# A fitted model's guesses for possibly hypothetical materials

Si13Te82S5 glass
functional: ML-r2SCAN+rVV10
remark: a learned potential made the glass
gravimetric density: 5.10 g/cm^3

44.9Ta2O5-31.9TiO2-17.4SiO2-5.8TeO2 glass (mol%)
functional: ML-r2SCAN+rVV10
remark: a learned potential made the glass
gravimetric density: 6.20 g/cm^3

glassy Cu82Ta14P4
functional: ML-DFT (r2SCAN)
remark: a learned potential made the glass
gravimetric density: 10.31 g/cm^3

Si0.83Ca0.17O0.915N0.61 glass
functional: ML-r2SCAN+rVV10
remark: a learned potential made the glass
gravimetric density: 2.73 g/cm^3

amorphous Si66P34 oxide
functional: ML-r2SCAN+rVV10
remark: a learned potential made the glass
gravimetric density: 2.34 g/cm^3

46.3ZnO-33.7HfO2-14.7WO3-5.3In2O3 glass (mol%)
functional: ML-r2SCAN+rVV10
remark: a learned potential made the glass
gravimetric density: 7.34 g/cm^3

amorphous Ba53Zr47 oxide
functional: ML-r2SCAN+rVV10
remark: a learned potential made the glass
gravimetric density: 5.28 g/cm^3

Nb0.76Ge0.13B0.11O0.757N1.045 glass
functional: ML-r2SCAN+rVV10
remark: a learned potential made the glass
gravimetric density: 4.83 g/cm^3

amorphous Si67Ge33 oxide
functional: ML-r2SCAN+rVV10
remark: a learned potential made the glass
gravimetric density: 2.70 g/cm^3

Ge21Se39Te40 glass
functional: ML-r2SCAN+rVV10
remark: a learned potential made the glass
gravimetric density: 4.84 g/cm^3

amorphous Ge16S67Se17
functional: ML-r2SCAN+rVV10
remark: a learned potential made the glass
gravimetric density: 2.71 g/cm^3

amorphous Zr85Ba15 oxide
functional: ML-r2SCAN+rVV10
remark: a learned potential made the glass
gravimetric density: 5.41 g/cm^3

68.4SiO2-21.7Li2O-9.9Al2O3 glass (mol%)
functional: ML-r2SCAN+rVV10
remark: a learned potential made the glass
gravimetric density: 2.38 g/cm^3

glassy Co51Fe14B16Hf19
functional: ML-DFT (r2SCAN)
remark: a learned potential made the glass
gravimetric density: 10.21 g/cm^3

98SiO2-2Ta2O5 glass (mol%)
functional: ML-r2SCAN+rVV10
remark: a learned potential made the glass
gravimetric density: 2.41 g/cm^3

61.3In2O3-19.4SiO2-19.4ZnO glass (mol%)
functional: ML-r2SCAN+rVV10
remark: a learned potential made the glass
gravimetric density: 6.26 g/cm^3

amorphous Hf61Cu16Al15Si8 oxide
functional: ML-r2SCAN+rVV10
remark: a learned potential made the glass
gravimetric density: 7.76 g/cm^3

glassy Co59Ca29B12
functional: ML-DFT (r2SCAN)
remark: a learned potential made the glass
gravimetric density: 4.82 g/cm^3

80HfO2-20TeO2 glass (mol%)
functional: ML-r2SCAN+rVV10
remark: a learned potential made the glass
gravimetric density: 8.42 g/cm^3

amorphous Al85Sn6Zn5Ga4 oxide
functional: ML-r2SCAN+rVV10
remark: a learned potential made the glass
gravimetric density: 3.68 g/cm^3

65.5TiO2-17Ta2O5-17.5ZrO2 glass (mol%)
functional: ML-r2SCAN+rVV10
remark: a learned potential made the glass
gravimetric density: 5.53 g/cm^3

47.1Ta2O5-29.4SiO2-23.5ZnO glass (mol%)
functional: ML-r2SCAN+rVV10
remark: a learned potential made the glass
gravimetric density: 6.37 g/cm^3

amorphous Mg57Ta13Te30
functional: ML-r2SCAN+rVV10
remark: a learned potential made the glass
gravimetric density: 4.46 g/cm^3

amorphous Hf87Nb13 oxynitride with 13% N
functional: ML-r2SCAN+rVV10
remark: a learned potential made the glass
gravimetric density: 9.04 g/cm^3